Learned estimates of DFT results for real and hypothetical materials

Task: estimate the ML-r2SCAN result for Ba₂Nb₅Zn₂In₃Rh₄ (P-4, No. 81).
Answer: reflectance (λ = 633 nm) 52.7 %

Task: estimate the ML-r2SCAN result for Ti₃SbO (Cmcm, No. 63).
Answer: reflectance (λ = 633 nm) 54.2 %

Q: What does ML-r2SCAN give for LaRh₂Ir (R-3m, No. 166)?
A: The reflectance (λ = 633 nm) is 65.8 %.

Task: estimate the ML-r2SCAN result for Mg₃Pt₃Al₈ (C2/m, No. 12).
Answer: reflectance (λ = 633 nm) 63.7 %

Task: estimate the ML-r2SCAN result for AlZn₂Sn₆Rh₆ (P3m1, No. 156).
Answer: reflectance (λ = 633 nm) 48.7 %

Q: What does ML-r2SCAN give for Ca₁₈Sc₁₀Sn₅Pt₃ (P-42m, No. 111)?
A: The reflectance (λ = 633 nm) is 52.0 %.

Q: What does ML-r2SCAN+rVV10 give for La₆Ta₃O₂S (C2/m, No. 12)?
A: The reflectance (λ = 633 nm) is 52.4 %.

Q: What does ML-r2SCAN give for ZrTi₈Ga₅FeCu (P6₃/mmc, No. 194)?
A: The reflectance (λ = 633 nm) is 53.5 %.

Q: What does ML-r2SCAN give for TiCo₂Ga₅ (I4/mmm, No. 139)?
A: The reflectance (λ = 633 nm) is 52.4 %.

Task: estimate the ML-r2SCAN result for PdInGa (Amm2, No. 38).
Answer: reflectance (λ = 633 nm) 65.4 %

Task: estimate the ML-r2SCAN result for Ni₈Zn₃₆Ga₅ (P-43m, No. 215).
Answer: reflectance (λ = 633 nm) 67.0 %

Task: estimate the ML-r2SCAN result for Pt₆S (P-31c, No. 163).
Answer: reflectance (λ = 633 nm) 64.4 %